{"compound": "Y12Zn4Ag3Au", "space_group": "P21212", "method": "ML-r2SCAN meta-GGA", "Debye temperature [K]": 228}
{"compound": "PaYSr₂As₄", "space_group": "P2/m, monoclinic", "method": "ML-r²SCAN+rVV10", "Debye temperature [K]": 292}